Estimates, from a fitted model

Columns: ML-estimated static dielectric constant; ML-estimated band gap [eV]; ML-estimated highest optical phonon frequency [cm^-1]
Sr3MnNb2O9: 40.5 2.41 810
Al6Cu4Si3O19: 7.0 3.67 1000
Ba0.39Sr0.61TiO3: 645 3.36 660
Ca3ZnGe2O8: 10.9 5.05 840
Ca5Ta2Nb2O15: 34.0 4.01 890
NiWSeO6: 11.1 3.32 1000
Ca2Bi9SbSe6S12: 77 0.70 280
NaGaW2O6 (Pnma): 14.0 1.29 800
Ca2FeSi2O7: 10.6 3.85 1000
VZnHO4: 9.8 2.89 1900
NdTaSnO6: 22.2 4.02 790
YZrNbO6: 24.1 4.12 830
Sr5NbP3O15: 10.0 4.32 1200
cubic B0.05Ge0.95 (Fd-3m, cubic): 16.8 0.53 520
Sr4Nb2O9: 16.0 4.33 800
LiMgTaO4: 13.4 4.90 820
AlAsPbO4: 13.7 3.54 910
Rb0.2K0.8NiCl3: 5.7 3.25 340
Eu2LuScO6: 20.7 3.52 650
CaSr4Nb4O15: 46.7 4.02 870
KTa0.23Nb0.77O3: 187 3.22 780
Ca2FeCo3O8: 14.3 1.29 660
F: 2.82 6.13 1100
Na1.29Ag0.71MoO4 (Fd-3m): 8.3 3.42 890
Mg2EuNbO6: 19.2 3.03 780
ScH11Cl2O6: 6.0 6.20 3400
CaZr(GeO3)3: 10.7 5.34 910
ErCrS3: 18.8 1.11 370
Si3(ScO3)4: 9.9 6.56 1000
CoTcO3: 16.3 1.38 670
Eu4As2S3: 13.5 1.04 260
PbWON2: 84 1.46 920